# ML estimates for real and hypothetical materials (not simulated directly)

compound; symmetry; theory; ħω_p (intraband, unscreened) [eV]
Co4NiZnIr2; P4/mmm, tetragonal; ML-DFT (r2SCAN); 5.27
YRh2Zn2; P4/mbm, tetragonal; ML-DFT (r2SCAN); 4.03
ScNiAl; Cmcm, orthorhombic; ML-DFT (r2SCAN); 4.20
CaLa3N4; Pm-3m, cubic; ML-DFT (r2SCAN); 2.84
SiB4As3; I-42m; ML-DFT (r2SCAN); 3.95
Co7Pt3; Amm2, orthorhombic; ML-DFT (r2SCAN); 5.50
Ca2ZnMg7; P-4m2; ML-DFT (r2SCAN); 5.82
ScAgSn; P-62m, hexagonal; ML-DFT (r2SCAN); 1.64
Sc4RhAl; C2/m; ML-DFT (r2SCAN); 2.58
Ba2RhN; P4/mmm, tetragonal; ML-r²SCAN+rVV10; 3.81
La3Pt2Cu3; Amm2, orthorhombic; ML-DFT (r2SCAN); 3.38
Mg3Zr5Ti6Ga3Os3; Pnma, orthorhombic; ML-DFT (r2SCAN); 1.81